Estimated by a model fitted to DFT

When YGe3(010) deposited on Be(0001) is calculated with ML-r2SCAN+rVV10, the work per unit area to separate the interface into two free surfaces is 2.54 J/m2.

We ran ML-r2SCAN+rVV10 on R-3c AlF3(01-12) on Pnma Ca2Si(001) and found that its work per unit area to separate the interface into two free surfaces is 0.81 J/m2.

When CsF(100) deposited on AlSb(100) is calculated with ML-r2SCAN+rVV10, the work per unit area to separate the interface into two free surfaces is 0.77 J/m2.

We ran ML-r2SCAN+rVV10 on Po(100) deposited on SmSI(0001) (remark: this method failed a lab check: work of separation) and found that its work per unit area to separate the interface into two free surfaces is 0.25 J/m2.

When trigonal GeO2(10-10) deposited on RbLaS2(10-14) is calculated with ML-r2SCAN+rVV10, the work per unit area to separate the interface into two free surfaces is 1.16 J/m2.

We ran ML-r2SCAN+rVV10 on cubic GeTe(111) deposited on SrCuAs(10-12) and found that its work per unit area to separate the interface into two free surfaces is 0.87 J/m2.

When Ni2Si(001) deposited on W5Si3(101) is calculated with ML-r2SCAN+rVV10, the work per unit area to separate the interface into two free surfaces is 4.34 J/m2.

We ran ML-r2SCAN+rVV10 on ZrS(001) deposited on SrPd2(100) and found that its work per unit area to separate the interface into two free surfaces is 1.43 J/m2.

When P63/mmc Nb2AlC(0001) on I-42d CuGaS2(101) is calculated with ML-r2SCAN+rVV10 (remark: this method failed a lab check: work of separation), the work per unit area to separate the interface into two free surfaces is 2.99 J/m2.

We ran ML-r2SCAN+rVV10 on the Au(001)–TiO2(101) (anatase structure) interface (remark: this method failed a lab check: a work of adhesion's change between two substrates) and found that its reversible work per unit area to separate the interface into two free surfaces is 0.55 J/m2.

We ran ML-r2SCAN+rVV10 on PtGe2(110) deposited on hexagonal NbN(10-10) and found that its work per unit area to separate the interface into two free surfaces is 1.22 J/m2.

We ran ML-r2SCAN+rVV10 on the Al(111)–PtSi(011) (MnP structure) interface (remark: this method has passed no lab check, and failed one on pairs that react) and found that its reversible work per unit area to separate the interface into two free surfaces is 2.13 J/m2.

We ran ML-r2SCAN+rVV10 on ScB12(111) deposited on VH2(111) and found that its work per unit area to separate the interface into two free surfaces is 4.87 J/m2.

When Cd(10-11) deposited on La2O2Te(103) is calculated with ML-r2SCAN+rVV10 (remark: this method failed a lab check: work of separation), the work per unit area to separate the interface into two free surfaces is 0.7 J/m2.

When Fe(110) deposited on BeSe(100) is calculated with ML-r2SCAN+rVV10 (remark: this method failed a lab check: work of separation), the work per unit area to separate the interface into two free surfaces is 1.5 J/m2.

When Pnma NiGe(001) on Pnma CaTiO3(010) is calculated with ML-r2SCAN+rVV10 (remark: this method failed a lab check: work of separation), the work per unit area to separate the interface into two free surfaces is 0.97 J/m2.

We ran ML-r2SCAN+rVV10 on Pnma PtSi(011) on R-3m NaInS2(10-11) (remark: this method failed a lab check: work of separation) and found that its work per unit area to separate the interface into two free surfaces is 0.93 J/m2.

We ran ML-r2SCAN+rVV10 on P63/mmc Nb2GaC(0001) on Fm-3m NiSi2(111) and found that its work per unit area to separate the interface into two free surfaces is 3.93 J/m2.

When LaMg3(111) deposited on NaInS2(10-14) is calculated with ML-r2SCAN+rVV10 (remark: this method failed a lab check: work of separation), the work per unit area to separate the interface into two free surfaces is 1.76 J/m2.

When CoGa3(001) deposited on InGaAs2(100) [zincblende (110)] is calculated with ML-r2SCAN+rVV10 (remark: this method failed a lab check: work of separation), the work per unit area to separate the interface into two free surfaces is 1.54 J/m2.

We ran ML-r2SCAN+rVV10 on R-3c Ni3C(11-23) on P63/mmc Re(10-10) and found that its work per unit area to separate the interface into two free surfaces is 4.83 J/m2.

We ran ML-r2SCAN+rVV10 on Zn(0001) deposited on Ta(100) and found that its work per unit area to separate the interface into two free surfaces is 3.26 J/m2.

When Zr5Al3C(10-11) deposited on TiAl(001) is calculated with ML-r2SCAN+rVV10, the work per unit area to separate the interface into two free surfaces is 3.65 J/m2.

When ScS(100) deposited on CdTe(110) is calculated with ML-r2SCAN+rVV10 (remark: this method failed a lab check: work of separation), the work per unit area to separate the interface into two free surfaces is 0.41 J/m2.